ML estimates for possibly hypothetical materials

Task: estimate the ML-r2SCAN and HSE06 result for KLaMo2O8 (space group C2/c).
Answer: frequency of the highest polar LO mode 948 1/cm

Q: What does ML-r²SCAN give for BaSi(SbO4)2 (space group C2/m)?
A: The frequency of the highest polar LO mode is 891 1/cm.

Q: What does ML-r2SCAN+rVV10 and r2SCAN give for K2As3 (space group Fddd)?
A: The frequency of the highest polar LO mode is 269 1/cm.

Task: estimate the ML-r2SCAN+U and HSE06 result for V3Cu3AsO13 (space group R-3).
Answer: frequency of the highest polar LO mode 978 1/cm

Task: estimate the ML-r2SCAN and r2SCAN+rVV10 result for ordered Zn0.5Cd0.5Te0.5Se0.5 (space group C2/m).
Answer: frequency of the highest polar LO mode 227 1/cm

Task: estimate the ML-r2SCAN and r2SCAN+rVV10 result for Tl2PbTiSe4 (space group C2/c).
Answer: frequency of the highest polar LO mode 317 1/cm

Q: What does ML-r²SCAN give for MgSnAsP (space group I2_12_12_1)?
A: The frequency of the highest polar LO mode is 362 1/cm.

Q: What does ML-r2SCAN+U and PBEsol+U give for Bi3InO7 (space group P2_1)?
A: The frequency of the highest polar LO mode is 622 1/cm.

Task: estimate the ML-r2SCAN and HSE06 result for Y3AlVS7 (space group P63).
Answer: frequency of the highest polar LO mode 492 1/cm

Q: What does ML-r2SCAN and r2SCAN+rVV10 give for SrYCuTe2S (space group Cmcm)?
A: The frequency of the highest polar LO mode is 286 1/cm.

Q: What does ML-r²SCAN give for Ca2AlO2N (space group Cmc21)?
A: The frequency of the highest polar LO mode is 849 1/cm.

Task: estimate the ML-r2SCAN+rVV10 and r2SCAN result for GeP2 (space group Pbam).
Answer: frequency of the highest polar LO mode 417 1/cm

Q: What does ML-r²SCAN give for BaY6Ge3B6O24F2 (space group P3m1)?
A: The frequency of the highest polar LO mode is 1237 1/cm.

Q: What does ML-r2SCAN and r2SCAN+rVV10 give for CuBe2AlSe4 (space group I-4)?
A: The frequency of the highest polar LO mode is 528 1/cm.

Q: What does ML-r²SCAN give for Rb2MgH4 (space group I4/mmm)?
A: The frequency of the highest polar LO mode is 1148 1/cm.

Task: estimate the ML-r2SCAN and r2SCAN+rVV10 result for PdS2 (space group R-3m).
Answer: frequency of the highest polar LO mode 360 1/cm